ML estimates

compound, symmetry, system, functional, mean electron mass [m_e]
Tl4Si2Se9, P31m, -, ML-r2SCAN+rVV10, 0.45
Nd2Lu6TlClO16, "P4mm, #99", -, ML-r²SCAN, 0.72
CaLaGa3O7, "Cmm2, #35", -, ML-r²SCAN, 0.42
BaGa5AgTe2As4, "P-1, #2", carriers: electrons, "ML-HSE06 with spin-orbit coupling where it matters, over all directions", 0.192
K3Al(AsO4)2, I41/a, -, ML-r²SCAN, 0.52
Ba2Sc2Se5, "C2/m, #12", -, ML-r²SCAN, 0.80
BaLa2F8, "P4/mmm, #123", -, ML-r²SCAN, 11.0
CuScSnTe3, P21/m, -, ML-r²SCAN, 0.50
Co2BF8, "P-1, #2", -, ML-r2SCAN+rVV10, 28
Ca4Bi2S, "I4/mmm, #139", -, ML-r2SCAN+rVV10, 0.31
Cr4ZnV3O12, "P-1, #2", -, ML-r2SCAN+U, 9.7
RbLiCdO2, C2/m, -, ML-r²SCAN, 0.37
Ba2ReS4, "P21212, #18", -, ML-r2SCAN+rVV10, 2.31
Li4Mn2Si3O10, C2/c, -, ML-r2SCAN+U, 0.54
Ba8BeSn7O16, "P1, #1", -, ML-r²SCAN, 1.09
lithium cesium chromate (CsLiCrO4), "C2/c, #15", -, ML-r²SCAN, 9.4
Ag2Cd2S3O12, "P21/c, #14", -, ML-r²SCAN, 0.49
K2Ca2P6O18·2H2O, "P21/c, #14", -, ML-r²SCAN, 0.54
ordered BaPd2Se1.5S1.5, "P212121, #19", -, ML-r²SCAN, 0.94
Bi6TiF22, "P-1, #2", -, ML-r²SCAN, 20.4
LiZnF3, "Cmcm, #63", -, ML-r²SCAN, 0.57
Cs3Mg2PdF9, "P-3m1, #164", -, ML-r²SCAN, 20.8
NaLuH3C3O5, "P4/mmm, #123", -, ML-r2SCAN+rVV10, 2.38
Cs2CoSn3O8, P-1, -, ML-r2SCAN+U, 0.39
CsRe2CoF8, "P-1, #2", -, ML-r2SCAN+U+rVV10, 21.6
Ca2MgS3, "Pnma, #62", -, ML-r²SCAN, 0.53
O18H12N2PtS2, P21/c, -, ML-r2SCAN+rVV10, 12.2
SrBiCuS3, "Pnma, #62", -, ML-r²SCAN, 0.61
RaSiO2(OH)2, "Cc, #9", -, "ML-HSE06 with spin-orbit coupling where it matters, over all directions", 0.42
lanthanum yttriate (LaYO3), "Imma, #74", -, ML-r²SCAN, 1.02
BaCuP, "P213, #198", -, ML-r2SCAN+rVV10, 0.85
Sr5SnTe6, "C2/m, #12", -, ML-r2SCAN+rVV10, 0.37